Machine-learning estimates, not calculations

1T'-MoTe2(001)/tetragonal YB4(100) interface | ML-r²SCAN+rVV10 | work of separation: 0.9 J/m²
P-6m2 WC(10-10) on P63/mmc Li3P(0001) | ML-r²SCAN+rVV10 (remark: this method failed a lab check: work of separation) | work of separation: 0.9 J/m²
hexagonal Ti3Se4(11-20)/trigonal Ge2As2Te5(0001) interface | ML-r²SCAN+rVV10 (remark: this method failed a lab check: work of separation) | work of separation: 0.2 J/m²
cubic ScPd3(100)/orthorhombic BiTi8O7(010) interface | ML-r²SCAN+rVV10 | work of separation: 2.6 J/m²
AgMg(110) on top of Bi2O3(−101) (bismite type) | ML-r²SCAN+rVV10 (remark: this method failed a lab check: a work of adhesion's change between two substrates) | work of separation: 1 J/m²
cubic Rb2Te(110)/SiC(110) [F-43m] interface | ML-r²SCAN+rVV10 | work of separation: 0.8 J/m²
fcc Rh(111)/α-Po(100) interface | ML-r²SCAN+rVV10 | work of separation: 2.3 J/m²
Rh(001) on top of SiO2(111) (α-cristobalite structure) | ML-r²SCAN+rVV10 (remark: this method failed a lab check: a work of adhesion's change between two substrates) | work of separation: 1 J/m²
cubic Rb2O(110)/cubic BaSnO3(110) interface | ML-r²SCAN+rVV10 | work of separation: 1 J/m²
cubic DyH2(111)/tetragonal Ta3B2(110) interface | ML-r²SCAN+rVV10 | work of separation: 2.9 J/m²
cubic NbO(110)/rock-salt KI(110) interface | ML-r²SCAN+rVV10 (remark: this method failed a lab check: work of separation) | work of separation: 0.5 J/m²
RuAl(110) on MoSi2(001) (molybdenum disilicide structure) | ML-r²SCAN+rVV10 (remark: this method has passed no lab check, and failed one on pairs that react) | work of separation: 4.2 J/m²
TiSi2(111) [Fddd]/tetragonal TmOI(001) interface | ML-r²SCAN+rVV10 (remark: this method failed a lab check: work of separation) | work of separation: 0.3 J/m²
Pnma GeSe(100) on P42/mnm GeO2(100) | ML-r²SCAN+rVV10 | work of separation: 0.4 J/m²
Fm-3m PmPo(100) on Fm-3m Ag(100) | ML-r²SCAN+rVV10 | work of separation: 1.4 J/m²
orthorhombic Ir3Si4(100)/hexagonal LaGa2(0001) interface | ML-r²SCAN+rVV10 | work of separation: 3 J/m²